Surrogate-model predictions

| Crystal | Method | Remark | Work of interfacial separation [J/m²] |
|---|---|---|---|
| CuAu3(100) (Pm-3m) grown on ZrAl3(101) (I4/mmm) | surrogate r2SCAN+rVV10 | - | 3.38 |
| Fm-3m YP(100) on Pm-3m KMgH3(100) | surrogate r2SCAN+rVV10 | this method failed a lab check: work of separation | 0.41 |
| Mo2N(100) (I4_1/amd) grown on SrAgP(10-10) (P6_3/mmc) | surrogate r2SCAN+rVV10 | this method failed a lab check: work of separation | 1.55 |
| Al(111) (Fm-3m) grown on LiCl(100) (Fm-3m) | surrogate r2SCAN+rVV10 | this method failed a lab check: work of separation | 0.27 |